# Neural-network predictions

Ni14Fe4Ti12ZrMg in P-3m1 by ML-r²SCAN -> bulk resistivity at room temperature 89 micro-ohm cm
V2Cr2MgS8(201) surface in Imm2, from the bulk band edges by ML-HSE -> VBM depth below vacuum 6.45 eV
amorphous Si66Nb34 oxide by ML-r2SCAN with HSE06's shift (remark: a learned potential made the glass; this method failed a lab check) -> predicted Tauc bandgap Eg 4.77 eV
Ti(11-20)/1L arsenene junction by ML-r2SCAN+rVV10 -> ideal work of separation (unrelaxed) 6.25 J m⁻²
AuAl2(111)/1L Bi2Te3 junction by ML-r2SCAN+rVV10 -> ideal work of separation (unrelaxed) 0.73 J m⁻²
Tl5CsO8(001) surface in C2/m, from the bulk band edges by ML-r²SCAN -> VBM depth below vacuum 5.31 eV
InGaAs (In content 93.75%)/InAsP (P content 81.25%) heterojunction, pseudomorphic on AlP(001) by ML-HSE06+SOC (remark: this method failed a lab check) -> electron barrier from In0.9375Ga0.0625As into InAs0.1875P0.8125 0.34 eV
TaLuO4 in I4_1/a, tungsten substitutional on tantalum by ML-DD-RSH-CAM (remark: further charges may be stable) -> (0/-) defect level above the top of the valence band 5.24 eV
La36CrMo5O72 in P-1 by ML-r2SCANh (remark: without LO-TO splitting) -> maximum zone-center phonon frequency (no LO-TO splitting) 761 cm-1
VCrC(01-11) surface in P3m1 by ML-r²SCAN -> surface energy γ 2.43 J m⁻²
Ag2Ga2Cr in Pn-3m by ML-r²SCAN -> ΔEf 0.07 eV per atom
ZrSrSiOxNy glass (Zr:Sr:Si = 82:9:9, O:N = 78:22) by ML-r2SCAN with HSE06's shift (remark: a learned potential made the glass; this method failed a lab check) -> predicted Tauc bandgap Eg 3.71 eV
Cu2MoO5 in Cmce by ML-r2SCAN+U, with HSE06's ε∞ -> static relative permittivity 8.1
LaYGaGe in Amm2 by ML-r²SCAN -> ΔEf -0.86 eV per atom
Li4I3Cl in R-3c by ML-r²SCAN (remark: without LO-TO splitting) -> maximum zone-center phonon frequency (no LO-TO splitting) 336 cm-1
MnScTiO5 in Cc by ML-r2SCAN+U -> bulk modulus B0 167 GPa